Predictions of a model fitted to DFT for materials that may not exist (not simulated directly)

crystal	symmetry	theory	result
tetragonal Ca₃MgCo₂	P4/mmm, No. 123	ML-r²SCAN	DOS at EF 0.531 per eV per atom
tetragonal K₄TiBi₄PtO₁₂	P4/mmm, No. 123	ML-r2SCAN shifted to the HSE06 gap	birefringence Δn at 589 nm 0.145
tetragonal Rb₃ZnBr₅	I4/mcm, No. 140	ML-r2SCAN+rVV10	electron mass m* in the basal (ab) plane 0.39 m_e
rhombohedral NaCsCa₂Br₆	R3, No. 146	ML-r2SCAN+rVV10	electron mass m* in the basal (ab) plane 0.38 m_e